Surrogate-model predictions

Imma BaAg2(112) on Fm-3m Ar(110); ML-estimated r2SCAN+rVV10 (remark: this method failed a lab check: work of separation); work of separation 0.1 J/m²